Estimated by a model fitted to DFT

α-Al2O3, Fe_Al-Cu_i complex
functional: ML-HSE06
binding energy with pair and constituents neutral: 4.57 eV